These calculated values have been blurred a little, so none is exact

V_Sn-Ta_Sn in rutile SnO2 (P4_2/mnm, tetragonal) was studied in approximate HSE06 hybrid DFT (remark: Ta_Sn–v_Sn can rearrange into a lower defect; v_Sn can rearrange into a lower defect), where its binding energy (positive if they attract) (Ta_Sn(+1) + v_Sn(-3) → Ta_Sn–v_Sn(-2)) equals 2.42 eV.

In on Hf's site next to Y on Hf's site in monoclinic HfO2 (P21/c) was studied in approximate HSE06 hybrid DFT (remark: the host may rearrange around In_Hf–Y_Hf(0)), where its binding energy (positive if they attract) (between neutral defects) equals 0.81 eV.

Within approximate HSE06 hybrid DFT, H_i-Ti_Al in AlN is found to have a binding energy (positive if they attract) (Ti_Al(-1) + H_i(-1) → Ti_Al–H_i(-2)) of -0.03 eV.

V_As-Si_Ga in GaAs was studied in approximate HSE06 hybrid DFT (remark: Si_Ga–v_As can rearrange into a lower defect; v_As can rearrange into a lower defect), where its binding energy (positive if they attract) (Fermi level at mid-gap) equals 0.11 eV.

N_O-Hf_Al in θ-Al2O3 was studied in approximate HSE06 hybrid DFT, where its binding energy (positive if they attract) (between neutral defects) equals 4.11 eV.

Al on Si's site next to Ti on Hf's site in HfSiO4 (I41/amd) was studied in approximate HSE06 hybrid DFT, where its binding energy (positive if they attract) (Al_Si(0) + Ti_Hf(0) → Al_Si–Ti_Hf(0)) equals 0.43 eV.

Within approximate HSE06 hybrid DFT, Mg_In-C_O in cubic In2O3 (remark: C_O–Mg_In(+3) has rearranged away from the named sites) is found to have a binding energy (positive if they attract) (between neutral defects) of 2.91 eV.

Hf on Si's site next to interstitial Li in alpha-quartz SiO2 (P3221) was studied in approximate HSE06 hybrid DFT, where its binding energy (positive if they attract) (between neutral defects) equals 1.43 eV.

Within approximate HSE06 hybrid DFT, v_N-Ge_Si in beta-Si3N4 is found to have a binding energy (positive if they attract) (Ge_Si(0) + v_N(-1) → Ge_Si–v_N(-1)) of 1.66 eV.

In_Ga-B_Ga in GaN was studied in approximate HSE06 hybrid DFT, where its binding energy (positive if they attract) (between neutral defects) equals 0.36 eV.

Sn_Ge-C_Si in zinc-blende Si0.5Ge0.5 (ordered alloy phase) was studied in approximate HSE06 hybrid DFT (remark: C_Si–Sn_Ge(0) can rearrange into a lower defect; C_Si(0) can rearrange into a lower defect; Sn_Ge(0) can rearrange into a lower defect), where its binding energy (positive if they attract) (between neutral defects) equals 0.47 eV.

H_i-O_N in h-BN was studied in approximate HSE06 hybrid DFT, where its binding energy (positive if they attract) (between neutral defects) equals 4.94 eV.

Sn_Ga-Ca_Ga in beta-Ga2O3 (C2/m, monoclinic) was studied in approximate HSE06 hybrid DFT, where its binding energy (positive if they attract) (Fermi level at mid-gap) equals 0.49 eV.

Within approximate HSE06 hybrid DFT, Sb_Ge-In_Ge in Ge is found to have a binding energy (positive if they attract) (between neutral defects) of 1.26 eV.

Within approximate HSE06 hybrid DFT, P_C-Mg_Si in 4H-SiC is found to have a binding energy (positive if they attract) (Mg_Si(0) + P_C(+1) → Mg_Si–P_C(+1)) of 0.62 eV.

Within approximate HSE06 hybrid DFT, Al on C's site next to B on C's site in C (Fd-3m) is found to have a binding energy (positive if they attract) (between neutral defects) of 1.97 eV.

V_O-Al_Hf in ordered Hf0.5Zr0.5O2 (Pc, monoclinic) (ordered alloy phase) was studied in approximate HSE06 hybrid DFT, where its binding energy (positive if they attract) (Al_Hf(-1) + v_O(-2) → Al_Hf–v_O(-3)) equals -0.54 eV.

Within approximate HSE06 hybrid DFT, v_Zr-Ta_Zr in monoclinic ZrO2 (P2_1/c, monoclinic) (remark: v_Zr can rearrange into a lower defect) is found to have a binding energy (positive if they attract) (Ta_Zr(+1) + v_Zr(-4) → Ta_Zr–v_Zr(-3)) of 0.79 eV.

H_i-H_i in MgO was studied in approximate HSE06 hybrid DFT, where its binding energy (positive if they attract) (Fermi level at the valence band's top) equals -0.37 eV.

Within approximate HSE06 hybrid DFT, N_i-C_i in Si is found to have a binding energy (positive if they attract) (between neutral defects) of 3.51 eV.

V_Si-P_Si in zircon-type ZrSiO4 was studied in approximate HSE06 hybrid DFT (remark: P_Si–v_Si can rearrange into a lower defect; the host may rearrange around v_Si(-1); v_Si can rearrange into a lower defect), where its binding energy (positive if they attract) (P_Si(+1) + v_Si(-1) → P_Si–v_Si(0)) equals 0.12 eV.

Sc_Ti-Sc_Ti in antiferrodistortive SrTiO3 was studied in approximate HSE06 hybrid DFT (remark: sensitive to the host's soft mode; the perfect host can distort, which the reference lacks), where its binding energy (positive if they attract) (Sc_Ti(-1) + Sc_Ti(-1) + 2 h⁺ → Sc_Ti–Sc_Ti(0)) equals 0.62 eV.

V_O-N_O in A-type La2O3 was studied in approximate HSE06 hybrid DFT (remark: the host may rearrange around N_O–v_O(+8); N_O–v_O(+8) may not be converged; N_O(+6) may not be converged; a level of N_O–v_O may be missing), where its binding energy (positive if they attract) (N_O(+6) + v_O(+2) → N_O–v_O(+8)) equals -1.04 eV.

Within approximate HSE06 hybrid DFT, F on O's site next to N on O's site in cubic Sc2O3 (Ia-3) is found to have a binding energy (positive if they attract) (F_O(+1) + N_O(+2) → F_O–N_O(+3)) of 0.05 eV.